# Machine-learning estimates (not calculations)

According to ML-r2SCAN, In4ScZn5 [P4/mmm] has a bulk modulus of 68 GPa.
According to ML-r2SCAN, BaNi2Cd [Pmma] has a bulk modulus of 45.6 GPa.
According to ML-r²SCAN+rVV10, AlInAgSe4 [P-4m2] has a bulk modulus of 38.9 GPa.
According to ML-r2SCAN, Ta3NAl [R-3c] has a bulk modulus of 233 GPa.
At the ML-r2SCAN level, Rh4ZnAl5 [P4/mmm] shows a bulk modulus of 179 GPa.
According to ML-r2SCAN, MoNi6Ga [P4/mmm] has a bulk modulus of 226 GPa.
At the ML-r2SCAN level, Ca3LaPt8 [R3m] shows a bulk modulus of 149 GPa.
According to ML-r2SCAN, BaIn7Sn5 [Imm2] has a bulk modulus of 40.7 GPa.
At the ML-r2SCAN level, Sc4Ru3Ir [Pmmm] shows a bulk modulus of 159 GPa.
According to ML-r2SCAN, Zr5Ge3 [P6_3/mcm] has a bulk modulus of 130 GPa.
According to ML-r2SCAN, CsCaInS3 [Pnma] has a bulk modulus of 27.9 GPa.
According to ML-r2SCAN, PbMnO2 [Imma] has a bulk modulus of 89 GPa.